cubic MgAg(100) deposited on rhombohedral Ca₂PI(0001) by ML-r2SCAN+rVV10 with HSE06 band edges (remark: this method failed a lab check) => n-SBH 0.81 eV
Ba₂Os₂Au₄P₅ in I4/mmm, #139 by ML-GGA-PBEsol => bulk modulus B0 99 GPa
InIr4Al in P1 by ML-r²SCAN => plasma frequency ωp 2.48 eV
scandium monogermanide (ScGe) in Cmcm, #63, neutral missing Ge atom (v_Ge), under germanium-rich conditions by ML-r²SCAN => formation energy 2.32 eV